Rough figures, taken from calculations and perturbed at random

| Crystal | Space group | System | Theory | Remark | Result |
|---|---|---|---|---|---|
| hexagonal BN | - | vanadium hopping between interstitial positions, q = +2, unpaired electrons: 3 | approximate HSE | - | E_mig within the (0 0 1) plane 1.69 eV |
| rhombohedral YOF | - | Zr hopping between interstitial positions, q = +2, unpaired electrons: 2 | approximate HSE | In r2SCAN the search met a form with two or more host atoms on other elements' sites, 4.4 eV under the path's top; If the spin changes on the way, to 0 unpaired electrons, the barrier in r2SCAN could be as low as 4.44 eV; If the spin changes on the way, to 0 unpaired electrons, the barrier in HSE06 could be as low as 4.43 eV | E_mig within the (0 0 1) plane 4.7 eV |
| α-quartz GeO2 | - | Si hopping between interstitial positions, q = 0 | approximate HSE | r2SCAN's barrier changed by +0.45 eV from the smaller supercell to the larger, so it may not be converged in the cell's size; In r2SCAN a form with the displaced host atom further from the guest, or the host further rearranged, lies up to 0.1 eV below the lowest compact form; At the highest saddle the closed shell isn't the lowest electronic state | Em (3D) 3.81 eV |
| bixbyite In2O3 | - | P hopping between interstitial positions, q = +5 | approximate HSE | r2SCAN's barrier changed by -0.57 eV from the smaller supercell to the larger, so it may not be converged in the cell's size | Em (3D) 1.82 eV |
| rutile TiO2 | - | As hopping between interstitial positions, q = +5 | approximate r²SCAN | The test that the top is a first-order saddle didn't settle | Em along [0 0 1] 0.75 eV |
| SiC | F-43m | Pt migration by the interstitial mechanism, 3C, charge 0 | approximate r²SCAN | - | Em (3D) 2.4 eV |
| orthorhombic Si2N2O | - | Zn hopping between interstitial positions, q = 0 | approximate r²SCAN | - | Em along [0 0 1] 0.69 eV |
| BAs | F-43m | Br migration by the interstitial mechanism, zinc-blende, charge -1 | approximate r²SCAN | - | Em (3D) 0.87 eV |
| HfO2 | Pca21 | La migration by the interstitial mechanism, polar orthorhombic, charge +3 | approximate HSE | In r2SCAN a form with the displaced host atom further from the guest, or the host further rearranged, lies up to 0.3 eV below the lowest compact form; The r2SCAN search in 96 sites also met a path whose top is at only about 2.9 eV | Em along [0 0 1] 3.63 eV |
| tetragonal SrTiO3 | - | Li hopping between interstitial positions, q = +1 | approximate r²SCAN | - | Em (3D) 0.7 eV |
| AlAs | - | He hopping between interstitial positions, q = 0 | approximate r²SCAN | - | Em (3D) 0.33 eV |
| CaF2 | Fm-3m | Cu migration by the interstitial mechanism, fluorite-type, charge +1 | approximate r²SCAN | - | Em (3D) 1.47 eV |